Machine-learning estimates for known or invented materials

At the ML-r2SCAN+rVV10 with HSE06 band edges level, an AlSb (111)A [F-43m]/Ag2BaS2 (0001) [P-3m1] stack, fit 2 shows a valence band offset (AlSb relative to Ag2BaS2) of 1.37 eV.

According to ML-r2SCAN meta-GGA, Bi3YO6 [No. 42] has a CBM effective mass of 0.55 m_0.

At the ML-r2SCAN+rVV10 level, amorphous Zn0.71Ga0.21Hf0.08Ox (remark: a learned potential made the glass) shows a per-atom formation energy of -1.90 eV per atom.

At the ML-r2SCAN+rVV10 with HSE06 band edges level, NdTe (100) [Fm-3m] deposited on 4H SiC (10-10) (remark: this method failed a lab check; 4f levels left out) shows a φBn of 1.81 eV.

According to ML-r2SCAN+rVV10, PtEu [No. 194] has a K0 of 77 GPa.

At the ML-r2SCAN meta-GGA level, Ir2CuGa2In4Sc [No. 139] shows an electron-phonon resistivity at 300 K of 23.9 μΩ cm.

At the ML-r2SCAN meta-GGA level, the Co10GaZnHf4(112) surface [No. 8] shows a surface formation energy of 2.33 J m⁻².

According to ML-r2SCAN+rVV10, YRbSiS4 [No. 4] has a lattice contribution to the thermal conductivity at 300 K (directional average, single isotope per element, r2SCAN + BTE) of 1.12 W/m·K.

At the ML-r2SCAN+rVV10 level, a Bi (0001) coating on Zr-terminated orthorhombic perovskite-type SrZrO3 (101) (remark: this method failed a lab check) shows a work of separation (WoS) of 0.43 J m⁻².

At the ML-r2SCAN meta-GGA level, tantalum on the silicon site (TaSi) in sinoite (disilicon dinitride oxide) (remark: further charges may be stable) shows a (+1/0) level relative to the valence band maximum of 3.88 eV.

At the ML-HSE06 hybrid DFT level, nitrogen on the sulfur site (NS) in Cu2La2O2TeS [No. 99] (remark: further charges may be stable) shows a (0/−1) level relative to the valence band maximum of 0.43 eV.

At the ML-r2SCAN meta-GGA level, thulium disilicate [No. 92] (remark: without LO-TO splitting) shows a top zone-centre optical mode of 1062 1/cm.

According to ML-HSE06 hybrid DFT, CuVSi [No. 187] has a predicted energy gap of 0.00 eV.

At the ML-r2SCAN+rVV10 level, a Co (0001) coating on HfO2 (001) (tetragonal zirconia type) (remark: this method failed a lab check) shows a work of separation (WoS) of 1.32 J m⁻².

According to an ML model of a learned potential, amorphous Ga53Al32Y15 oxynitride with 22% N has a density of 4.12 g/cc.

According to ML-HSE06 with spin–orbit coupling, the AlxGa1−xAs (x = 0.375)/Al0.25Ga0.75As0.375P0.625 heterojunction grown on AlP0.9375Sb0.0625(001) (remark: this method failed a lab check) has a conduction band offset (Al0.25Ga0.75As0.375P0.625 relative to Al0.375Ga0.625As) of -0.05 eV.

At the ML-r2SCAN meta-GGA level, Ag with Tc in solid solution (500 K) shows a ΔG_seg at grain boundaries of -0.04 eV.

According to ML-r2SCAN meta-GGA, the (100) surface of Ba3Y4Lu2Ti3O18 [Cmmm] has an E_vac − E_VBM of 4.75 eV.

According to ML-r2SCAN meta-GGA, Co3Ru deposited on HfO2, with 2 O/nm² at the interface (remark: a learned potential made the glass) has a work per unit area to separate the interface without relaxation of 2.27 J m⁻².

At the ML model of the study of a defect (r2SCAN, against HSE06's band edges, with one trapped carrier's self-interaction removed) level, lanthanum on the strontium site (LaSr) in Sr3BaO4 [No. 221] (remark: further charges may be stable) shows a ΔHf of the defect at EF = E_VBM + Eg/2 in its most favorable growth limit of -1.72 eV.

At the ML-r2SCAN+rVV10 level, Fe3NbMn2Te4Se2 [No. 155] shows a formation enthalpy of -0.36 eV per atom.

According to ML-r2SCAN+rVV10, ZrS (001) [P4/nmm] on a Si2CN4 (100) [Aea2] substrate (remark: this method failed a lab check) has a work of interfacial separation of 0.85 J m⁻².

According to ML-r2SCAN with hybrid band edges, the La0.5Lu0.5O0.91N0.39/SiGe3 heterojunction (remark: a learned potential made the glass; this method failed a lab check) has an electron barrier height of 1.55 eV.

At the ML-r2SCAN with hybrid band edges level, amorphous Hf0.7Ta0.3O2.15 on 3C-SiC (remark: a learned potential made the glass; this method failed a lab check) shows an electron barrier height of 1.92 eV.